# A fitted model's guesses for materials that may not exist

With an ML model of a learned potential, we obtain for amorphous Si48Ta41V11 oxynitride with 37% N a density of 5.0 g/cm³.
Calculations on amorphous Te0.39As0.32Sb0.26Si0.03 with an ML model of a learned potential yield a density of 5.6 g/cm³.
With an ML model of a learned potential, we obtain for amorphous La68Si19Al13 oxide a density of 5.3 g/cm³.
With an ML model of a learned potential, we obtain for amorphous silicon yttrium scandium oxynitride (Si0.51Y0.36Sc0.13O0.914N0.56) a density of 3.9 g/cm³.